Surrogate-model predictions

ML-predicted r2SCAN run on GaP [F-43m], Pd migration by the interstitial mechanism, zinc-blende, charge 0 finished: hopping barrier for long-range diffusion = 0.51 eV
ML-estimated HSE06 run on garnet Y3Al5O12, Cr interstitial [+1] finished: long-range migration barrier = 0.63 eV
estimated r2SCAN run on tetragonal ZrO2, substitutional Si on the Zr sublattice diffusing with a Zr vacancy carrying total charge -4 finished: energy barrier for diffusion (excluding formation) = 3.36 eV
ML-HSE06 run on zinc-blende ZnSe, +1 state of Te in interstitial configuration finished: diffusion barrier = 0.64 eV
ML-HSE06 run on Ga2O3 [C2/m], interstitial Pd in the +1 charge state, β-phase finished: migration enthalpy = 0.23 eV
ML-r2SCAN run on NiSi2, Cl_Ni–V_Ni complex, fluorite-type finished: kinetic barrier to long-range diffusion = 2.8 eV
ML-predicted HSE06 run on CdTe, diffusing Ru interstitials, q = 0, zinc-blende finished: long-range migration barrier = 0.84 eV
surrogate HSE06 run on GaSb [F-43m], Mo migration by the interstitial mechanism, zinc-blende, charge +3 finished: energy barrier for diffusion (excluding formation) = 1.56 eV
ML-estimated r2SCAN run on SnO2 [P42/mnm], interstitial Cd diffusion, rutile, charge +2 finished: diffusion barrier = 0.17 eV
ML-estimated r2SCAN run on zinc-blende AlAs, interstitial Ta atom in charge state +2 finished: rate-limiting migration barrier = 1.91 eV
ML-HSE06 run on TiO2 [P42/mnm], As on interstitial sites carrying total charge +3, rutile finished: migration barrier = 1.13 eV
ML-estimated HSE06 run on SnO, S on O moving with a neighbouring V_O carrying total charge 0, tetragonal finished: migration barrier = 2.09 eV
ML-estimated HSE06 run on ZnO [P63mc], 0 state of Ge on the Zn site paired with a Zn vacancy, wurtzite finished: migration enthalpy = 1.82 eV
ML-predicted HSE06 run on LaAlO3 [R-3c], migration of interstitial tungsten, rhombohedral, charge +6 finished: activation energy for migration = 3.58 eV
surrogate HSE06 run on Sc2O3 [Ia-3], Mn migration by the vacancy mechanism, bixbyite, on Sc's site, paired with a vacancy of Sc, charge +1 finished: activation energy for migration = 2.83 eV
estimated r2SCAN run on HfSiO4 [I41/amd], migration of interstitial Mn, zircon-type, charge +1 finished: activation energy for migration = 0.57 eV
ML-predicted r2SCAN run on Au [Fm-3m], Ge_Au bound to a nearest-neighbour Au vacancy, fcc finished: kinetic barrier to long-range diffusion = 0.29 eV
ML-estimated r2SCAN run on TiSi2 [Fddd], Al migration by the vacancy mechanism, C54, on Si's site, paired with a vacancy of Si finished: rate-limiting migration barrier = 1.05 eV
ML-predicted r2SCAN run on rhombohedral LiTaO3, Br on interstitial sites in the -1 charge state finished: long-range migration barrier = 1.09 eV
surrogate r2SCAN run on Si, Na substituting Si and migrating via a Si vacancy carrying total charge +1, diamond-cubic finished: migration energy = 2.34 eV
estimated HSE06 run on La2O3, S_O-V_O pair carrying total charge -2, hexagonal finished: energy barrier for diffusion (excluding formation) = 2.99 eV
ML-predicted HSE06 run on YF3, interstitial Be atoms carrying total charge +2, orthorhombic finished: diffusion barrier = 0.98 eV
ML-predicted r2SCAN run on InP [F-43m], interstitially diffusing Ti [0], zinc-blende finished: activation energy for migration = 1.13 eV
ML-predicted r2SCAN run on InGaAs2 [P-4m2], +1 state of the Pt interstitial, ordered zinc-blende finished: kinetic barrier to long-range diffusion = 0.5 eV